Note: every value here is a machine-learned estimate of the named method's result; none was calculated or measured. Some random noise has been added.

Turning to vanadium occupying one Ge site as a nearest neighbour of substitutional vanadium on the Ge site in Ge, the surrogate HSE06 neutral-pair binding energy amounts to 1.4 eV.
System: the vanadium-on-Si substitution and a single Li interstitial on neighbouring sites in SiGe, ordered as zinc blende (the real alloy is random); functional: surrogate HSE06; defect binding energy (pair and separate parts all uncharged, positive means bound): 0.9 eV.
The neutral binding energy (referenced to the two isolated neutral defects, positive if pairing is favoured) for the Ba_Ge substitutional defect with the Ru_i defect as its nearest neighbour in Ge (Fd-3m), according to surrogate HSE06, is 2.3 eV.
With exchange and correlation described by surrogate HSE06, the neutral-pair binding energy for N occupying one Ge site with Sc at a site normally held by Si as its nearest neighbour in SiGe, ordered as zinc blende (the real alloy is random) is 2.8 eV.
In surrogate HSE06, the pair dissociation energy (energy needed to split the neutral pair into isolated neutral defects) associated with the Co_i defect and H at an interstitial site side by side in Si (Fd-3m) is about 2.03 eV.
According to surrogate HSE06, the vacancy-dopant cluster binding energy (amount by which the neutral cluster lies below all its isolated neutral parts) for the dopant-decorated vacancy N3TeV in Ge equals about 7.97 eV.
Surrogate HSE06 puts the defect binding energy (pair and separate parts all uncharged, positive means bound) for the first-neighbour pair formed by Mn substituting for Ge and the C interstitial in SiGe at 2.72 eV.
Based on surrogate HSE06, the full dissociation energy (cost of separating the cluster into a vacancy and individual dopants, all neutral) for the dopant-decorated vacancy ZnTe3V in silicon is estimated at about 10.67 eV.
According to surrogate HSE06, the defect binding energy (pair and separate parts all uncharged, positive means bound) for interstitial Fe immediately neighbouring Hf substituting for Si in SiGe, ordered as zinc blende (the real alloy is random) equals 0.7 eV.
This section concerns Ag at an interstitial site held at a single BeV defect in Ge (Fd-3m), whose trapping energy (energy released when the neutral cluster binds one more neutral interstitial) in surrogate HSE06 is 3.1 eV.
Based on surrogate HSE06, the total binding energy (neutral cluster relative to all its separate neutral parts, positive if bound) for a dopant-vacancy complex of composition BiSe3V in silicon is estimated at 9.6 eV.
